A fitted model's guesses for known or invented materials:

Crystal  Space group  Theory  ε_2 at 1.5 eV excluding the intraband (Drude) term
Ba3Ga9In2  Immm  ML-DFT (r2SCAN)  30.1
Y2ZrCo  P4/mmm  ML-DFT (r2SCAN)  23.3
Ni2GaSi  Pm-3m  ML-DFT (r2SCAN)  15.6
La4Ag2Au5  P2/m  ML-DFT (r2SCAN)  18.1